Predictions of a model fitted to DFT for materials that may not exist (not calculations):

tetragonal Sr4SbAsO (space group I4mm, tetragonal), Gd(Sr), under the most favorable growth conditions for the defect
functional: ML-r2SCAN+rVV10 with HSE06 band edges
remark: further charges may be stable
ΔH_f (E_F = E_VBM + E_g/2): -0.28 eV

AlAs/In0.5625Al0.4375As on In0.25Al0.75As(001)
functional: ML-HSE06 with spin–orbit coupling
remark: this method failed a lab check
barrier height for electrons going from AlAs to In0.5625Al0.4375As: -0.15 eV